MgPtV2O8 (C2/m, monoclinic); ML-hybrid DFT (HSE06); high-frequency relative permittivity: 4.3
Nb4Mo3Ir (Pmmm, orthorhombic); ML-DFT (r2SCAN); predicted energy gap: 0.0 eV
Ac3YO6 (R-3, rhombohedral); ML-DFT (r2SCAN); r2SCAN high-frequency relative permittivity: 3.8
Mg6OS5 (C2/m, monoclinic); ML-GW (G0W0 from r2SCAN); predicted energy gap: 5.1 eV
LaMg2MnGaP4 (P3); ML-r2SCAN+rVV10; predicted energy gap: 0.7 eV
(NO2)SbF6 (Cmmm), (221) surface; ML-DFT (r2SCAN); E_vac − E_VBM: 10.0 eV
Mg2CdSeS2 (Cmc21), Cu on Cd's site; an ML model of the study of a defect (r2SCAN+rVV10, against HSE06's band edges) (remark: further charges may be stable); mid-gap defect formation energy in the most favourable chemical-potential limit: 0.6 eV
amorphous Ta49Nb27Fe24 oxide; ML-DFT (r2SCAN) (remark: a learned potential made the glass); static dielectric constant: 19